Surrogate-model predictions

According to estimated hybrid DFT (HSE06), vacancy-mediated nitrogen diffusion on the silicon sublattice in 4H-silicon carbide (q = -3) has a migration barrier of 5.56 eV.